Estimates, from a fitted model

# ML-estimated heat of formation [eV/atom]; ML-estimated volume per atom [Å³/atom]
CuTiAc₄O₉ -3.3 15.0
TiPa₃F₁₉ -3.8 15.2
U₂Tb₂Ge₂O₁₃ -3.1 13.8
AgUPS₃O₁₂ -1.9 14.1
CaUO₄ (calcium uranate) [Pbcm, #57] -3.4 13.7
U₂Te₃O₁₁ -2.2 15.4
U₁.₇Ti₁.₃O₆ -3.5 12.5
AcI₃ (actinium iodide) -1.9 41